ML estimates for known or invented materials (not simulated directly).

Task: estimate the ML-r2SCAN result for a-SiO2/a-HfO2 (oxide layer: 50% Tc + 50% Ti) (remark: a learned potential made the glass; this method failed a lab check; the HfO2 is largely crystalline).
Answer: ΔVt -0.215 V

Q: What does ML-r2SCAN give for a-SiO2/a-HfO2 (oxide layer: 50% Be + 50% Ce) (remark: a learned potential made the glass; this method failed a lab check; the HfO2 is largely crystalline)?
A: The ΔVt is -0.318 V.

Task: estimate the ML-r2SCAN result for amorphous SiO2/HfO2 with an oxide layer of 50% Nb and 50% Ra (remark: a learned potential made the glass; this method failed a lab check; the HfO2 is largely crystalline).
Answer: ΔVt -0.772 V

Task: estimate the ML-r2SCAN result for a-SiO2/a-HfO2 (oxide layer: 50% Al + 50% Lu) (remark: a learned potential made the glass; this method failed a lab check; the HfO2 is largely crystalline).
Answer: ΔVt -0.091 V

Q: What does ML-r2SCAN give for a-SiO2/a-HfO2 (oxide layer: 75% Tb + 25% Tc) (remark: a learned potential made the glass; this method failed a lab check; the HfO2 is largely crystalline)?
A: The ΔVt is -0.350 V.

Task: estimate the ML-r2SCAN result for amorphous SiO2/HfO2 with a mixed-oxide dipole layer (50% Lu, 50% Mg, 10.9×10¹⁴ cations/cm²) (remark: a learned potential made the glass; this method failed a lab check; the HfO2 is largely crystalline).
Answer: ΔVt -0.292 V

Task: estimate the ML-r2SCAN result for a-SiO2/a-HfO2 (oxide layer: 50% Lu + 50% Yb) (remark: a learned potential made the glass; this method failed a lab check; the HfO2 is largely crystalline).
Answer: ΔVt -0.262 V

Task: estimate the ML-r2SCAN result for a-SiO2/a-HfO2 (oxide layer: 75% Sr + 25% Zr) (remark: a learned potential made the glass; this method failed a lab check; the HfO2 is largely crystalline).
Answer: ΔVt -0.946 V